Properties predicted by machine learning for real and hypothetical materials:

ML-r2SCAN predicts that BaB2C4 (Ama2) has an energy of formation of -0.27 eV per atom.